Output of a DFT surrogate for possibly hypothetical materials:

ML-r²SCAN run on monoclinic YLaO4 in C2/c, at 300 K finished: tunnelling percent of conductivity = 5.3
ML-r²SCAN run on rhombohedral Na6Li2MnO6 in R-3, at 300 K finished: tunnelling percent of conductivity = 13.2